Estimated by a model fitted to DFT

Within ML-HSE06, the Si_Hf-Li_i pair in baddeleyite-type HfO2 (remark: shallow levels aren't counted) is found to have a transition level above valence band (0/-1) of 4.63 eV.

Ga on C's site next to interstitial Li in 4H-SiC was studied in ML-HSE06, where its pair binding energy (Ga_C(-1) + Li_i(+1) → Ga_C–Li_i(0)) equals 1.01 eV.

Within estimated HSE06, Hf occupying one Ga site directly beside the Ge-on-Ga substitution in α-GaN is found to have a complex binding energy for total charge +2 of -0.44 eV.

Within ML-HSE06, a Li_Al substitution next to Zn substituting for Al in α-Al2O3 is found to have an energy gain upon Li_Al(0) + Zn_Al(0) → Li_Al–Zn_Al(0) of 0.54 eV.